Properties predicted by machine learning for possibly hypothetical materials (not calculations)

ML-r²SCAN run on La2MgAl (Fm-3m, no. 225) finished: absorption of a small sphere in water (400 to 700 nm) = 15 μm²/μm³
ML-r²SCAN run on Ba2Ta3InFe10Sn2 (P4/mmm, no. 123) finished: absorption of a small sphere in water (400 to 700 nm) = 14 μm²/μm³
ML-r²SCAN run on Mg8Pt2Bi (C2/m, no. 12) finished: absorption of a small sphere in water (400 to 700 nm) = 16 μm²/μm³
ML-r²SCAN run on Zr2Ti3Pt (R-3m) finished: absorption of a small sphere in water (400 to 700 nm) = 14 μm²/μm³
ML-r²SCAN run on Y2Rh3Zn (P4/mmm) finished: absorption of a small sphere in water (400 to 700 nm) = 19 μm²/μm³
ML-r²SCAN run on Sr3Ga3Si2Pt5 (P-4, no. 81) finished: absorption of a small sphere in water (400 to 700 nm) = 25 μm²/μm³
ML-r²SCAN run on Sc2Cu2Rh3 (Cmcm, no. 63) finished: absorption of a small sphere in water (400 to 700 nm) = 14 μm²/μm³
ML-r2SCAN+rVV10 run on La4SiAsS2 (P2/m, no. 10) finished: absorption of a small sphere in water (400 to 700 nm) = 13 μm²/μm³